According to ML-r2SCAN, monoclinic CuFe15PtRh2Sn in Pm, #6 has a sunlight absorbed by an opaque piece of 36.6 %.
According to ML-r2SCAN, cubic GeRhV6 in Pm-3, #200 has a sunlight absorbed by an opaque piece of 32.9 %.
At the ML-r2SCAN level, hexagonal Ba15Mn6Pt7Si in P-62m, #189 shows a sunlight absorbed by an opaque piece of 54.7 %.
At the ML-r2SCAN level, tetragonal GaLa2Ni4Sb3 in P-4m2, #115 shows a sunlight absorbed by an opaque piece of 48.3 %.
According to ML-r2SCAN, rhombohedral Al5Cu3Fe7Y9 in R-3m, #166 has a sunlight absorbed by an opaque piece of 42.5 %.
According to ML-r²SCAN+rVV10, monoclinic TaTbTe4 in C2/m, #12 has a sunlight absorbed by an opaque piece of 62.0 %.
According to ML-r2SCAN, tetragonal Fe8Ru in I4/mmm, #139 has a sunlight absorbed by an opaque piece of 38.3 %.
At the ML-r2SCAN level, triclinic AgAl4Co3Mn4Pt3Ru in P-1, #2 shows a sunlight absorbed by an opaque piece of 45.0 %.
According to ML-r2SCAN, Na2SmTl6Cu10 in P4/nbm has a sunlight absorbed by an opaque piece of 32.8 %.
According to ML-r2SCAN, orthorhombic Ba2Rh3Si in Cmcm, #63 has a sunlight absorbed by an opaque piece of 48.0 %.
According to ML-r²SCAN+rVV10, trigonal CuNbS4Ta in P3m1, #156 has a sunlight absorbed by an opaque piece of 65.8 %.
At the ML-r2SCAN level, tetragonal As3Cu3DySm in I422, #97 shows a sunlight absorbed by an opaque piece of 53.0 %.